Compound & Symmetry & Theory & Wavelength (dip in reflectance) [nm] \\
\hline
Sc4HfTe2Se & P2/m & ML-r2SCAN & 438 \\